Rough figures, taken from calculations and perturbed at random

monoclinic hafnium oxide, Cu interstitial neighboring Ba replacing Hf by approximate HSE06 → (+/0) charge transition level above the VBM 1.38 eV
germanium dioxide (P3_121), vacancy-assisted diffusion of substitutional Cl on O sites, α-quartz, charge state +3 by approximate r²SCAN (remark: The guest and the vacancy have formal charges of one sign, so they may repel, and be kept together only by the definition) → E_mig along [0 0 1] 2.25 eV
InGaZnO4 (P2/m), Al on Ga's site next to a vacancy of Ga, an ordered alloy by approximate HSE06 (remark: the host may rearrange around Al_Ga–v_Ga(0); Al_Ga–v_Ga can rearrange into a lower defect; the host may rearrange around v_Ga(0); v_Ga can rearrange into a lower defect) → binding energy (positive if bound) for neutral defects -0.2 eV
wurtzite AlN (P63mc), Be on Al's site next to S on N's site by approximate HSE06 → binding energy (positive if bound) for EF at the CBM 1.33 eV